Predictions of a model fitted to DFT (not first-principles results).

ML-PBEsol+SOC gives ScCr$_{2}$GeS$_{6}$ [R3] a resistivity at 300 K of 121 μΩ cm.